- DyPaS4 (C2/m): ML-r²SCAN+rVV10 energy difference between the first and second conduction bands 0.13 eV